A fitted model's guesses for known or invented materials:

ML-r2SCAN meta-GGA gives the (100) face of In2MoO6 [C2/c] (from the bulk band edges) an ionization energy of 7.53 eV.
ML-r2SCAN meta-GGA predicts that the (201) face of AgAl8Au7N14O2 [C2/m] (from the bulk band edges) has an ionization energy of 5.48 eV.
ML-HSE06 hybrid DFT gives the (100) face of HO5STl [P21/c] (from the bulk band edges) an ionization energy of 8.94 eV.
ML-r²SCAN+rVV10 predicts that the (20-1) surface of KTlTeSe4 [Cm] (from the bulk band edges) has an ionization energy of 4.56 eV.